Machine-learning estimates, not calculations

## C54-structured TiSi2 (010) with a Ga (010) overlayer
ML-estimated r2SCAN+rVV10 results
remark: this method has passed no lab check, and failed one on pairs that react
work of separation: 2.14 J/m^2

## Pm-3m MgPd(110) on Pm-3m HfRu(100)
ML-estimated r2SCAN+rVV10 results
work of separation: 3.26 J/m^2

## ZrRu (100) [Pm-3m]/HfMo2 (100) [Fd-3m] interface
ML-estimated r2SCAN+rVV10 results
work of separation: 5.19 J/m^2

## K (110) [Im-3m]/Gd2O3 (110) [Ia-3] interface
ML-estimated r2SCAN+rVV10 results
remark: this method failed a lab check: work of separation
work of separation: 1.29 J/m^2

## YSi2 (101) [I4_1/amd]/CoPt (001) [P4/mmm] interface
ML-estimated r2SCAN+rVV10 results
work of separation: 4.71 J/m^2

## zinc blende-structured SiC (110) with a Ca (001) overlayer
ML-estimated r2SCAN+rVV10 results
remark: this method failed its lab check
work of separation: 2.18 J/m^2

## Na2Se (110) [Fm-3m]/KI (100) [Fm-3m] interface
ML-estimated r2SCAN+rVV10 results
work of separation: 0.23 J/m^2

## SrHg (111) [Pm-3m]/TaSb2 (10-1) [C2/m] interface
ML-estimated r2SCAN+rVV10 results
work of separation: 1.63 J/m^2

## ScSi (010) [Cmcm]/RuSb2 (010) [Pnnm] interface
ML-estimated r2SCAN+rVV10 results
remark: this method failed a lab check: work of separation
work of separation: 1.6 J/m^2

## ZrTe5 (010) [Cmcm]/GaAs (111)A [F-43m] interface
ML-estimated r2SCAN+rVV10 results
remark: this method failed a lab check: work of separation
work of separation: 0.5 J/m^2

## TiGe2 (010) [Fddd]/ScNi2 (111) [Fd-3m] interface
ML-estimated r2SCAN+rVV10 results
work of separation: 3.52 J/m^2

## Nb6C5 (110) [C2/m]/Ho (10-10) [P6_3/mmc] interface
ML-estimated r2SCAN+rVV10 results
work of separation: 3.72 J/m^2